Machine-learning estimates

[ML-r2SCAN] CsN₇P₄ in Pnma (remark: without LO-TO splitting): maximum zone-center phonon frequency (no LO-TO splitting) = 1359 1/cm
[ML-r2SCAN+rVV10] AuCsTe in Pmma: average electron effective mass = 0.4 m_0
[ML-HSE06 + SOC] Zn0.5625Cd0.4375S0.3125Se0.6875/In0.125Al0.3125Ga0.5625As on GaAs(110) (remark: this method failed a lab check): valence band offset Ev(first layer) − Ev(second layer) = -0.9 eV
[ML-r2SCAN] IrPt₂Si in Cmcm, (0 1 1)-oriented surface: specific surface energy = 1.9 J/m2
[ML-r2SCAN] InPd₈Zn₂ in C2/m: predicted bandgap = 0.0 eV
[ML-r2SCAN] film of MoIr₃ on β-Ga₂O₃(001): interface energy per unit area = 2.5 J/m2
[ML-HSE06] LaS₁₉Ta₇ in P1: E_form = -1.1 eV/atom
[ML-r2SCAN] glassy Sn₄₇Ge₂₃Se₃₀ (remark: a learned potential made the glass): DC dielectric constant = 31
[ML-r2SCAN+rVV10 with HSE06 band edges] Nb₃Pt(100)/MoO₃(100) stack (remark: this method failed a lab check): n-SBH = 0.1 eV
[ML-HSE06] BaO in P63/mmc, K on Ba's site (remark: further charges may be stable): acceptor level (0/−) above Ev = 0.2 eV
[ML-r2SCAN+rVV10 with HSE06 band edges] AgAlTe₄Zn₂ in I4̄2m, Zn_{Al} defect, in the growth that favours it most (remark: further charges may be stable): defect formation energy with EF halfway between the VBM and CBM = -0.2 eV
[ML-HSE06] Ge₄O₄Pd in F4̄3m, Liᵢ defect (remark: further charges may be stable): donor level (+/0) above Ev = 2.3 eV
[ML-r2SCAN+U] CrF₁₂InTl₆ in Cm: average electron effective mass = 0.9 m_0
[ML-HSE06] CaLi₆Te₄ in P4₂/nmc: high-frequency relative permittivity = 4.9
[ML-r2SCAN] ScSb3S6 in Pbam: average electron effective mass = 0.6 m_0
[ML-r2SCAN with hybrid band edges] amorphous Y₀.₇Nb₀.₃O₁.₈/1L-WS₂ (remark: a learned potential made the glass; this method failed a lab check): conduction-edge offset (insulator minus the semiconductor) = 2.1 eV
[ML-r2SCAN] Ni, dilute Si impurity: ΔH_sol (elemental solute reference) = -1.5 eV
[ML-r2SCAN+rVV10] Fm-3m BaO(100) on P3221 SiO2(10-10), fit 4 (remark: this method failed a lab check): work of separation (WoS) = 2.6 J/m2
[ML-PBEsol + SOC] HfTi3Al2C5 in Pm-3m: electrical resistivity at 300 K = 25 μΩ cm
[ML-HSE06] O₂Pr₂Te in P3̄m1, (101̄0)-oriented surface, from the bulk band edges (remark: 4f levels left out): E_vac − E_VBM = 5.1 eV
[ML-r2SCAN] LiGaO2 in R-3m: clamped-ion permittivity ε∞ computed with the r2SCAN functional = 3.4
[ML-r2SCAN with HSE06 band edges] MgY on SiGe(001) (remark: this method failed a lab check): n-SBH = 0.3 eV
[ML-r2SCAN+rVV10] glassy P₃₇Te₃₉S₂₄ (remark: a learned potential made the glass): Young modulus = 18 GPa
[ML-HSE06] F₆Fr₂GdTl in Fm3̄m: predicted bandgap = 5.8 eV
[ML-r2SCAN+rVV10] glassy 34.2B₂O₃·29.1Al₂O₃·29.1MgO·7.7P₂O₅ (remark: a learned potential made the glass): density = 2.5 g/cm³
[ML-r2SCAN+rVV10] CdPbBr4 in P-1: hole effective mass mp* = 1.8 m_0
[ML-r2SCAN+rVV10] glassy 92.5ZnO·7.5Al₂O₃ (remark: a learned potential made the glass): Young modulus = 91 GPa
[ML-r2SCAN] ErRhS₃ in Pnma: hole effective mass mp* = 1.1 m_0
[ML-r2SCAN] As₂CaHgO₇ in P1̄: average electron effective mass = 0.4 m_0
[ML-r2SCAN+rVV10 with HSE06 band edges] RuO₂(100)/Ba₂MgWO₆(110) stack (remark: this method failed a lab check): n-SBH = 1.7 eV
[ML-HSE06] Br₄Na₃O₁₃Pr₃ in I4̄2m (remark: 4f levels left out): predicted bandgap = 4.0 eV